Values estimated by a neural network for possibly hypothetical materials (not simulated directly):

## TiSb2/AlGaSb2(001) interface
ML-r2SCAN with HSE06 band edges results
remark: this method failed a lab check
barrier height Φ_Bn: 0.51 eV